Estimates, from a fitted model

Each compound, then its ML-estimated static dielectric constant
La2Ti2GeO9 = 32
YTaN2O = 80
Ba2YbNbCe0.0135Sm0.0045O6.04 = 34
Sm2La3Y3O12 = 23
Sr3CaSn2O6 = 16
FeI3 = 6.6
Li3Fe3Cu3H2O10 = 16
Y0.05Hf0.95O1.925 = 21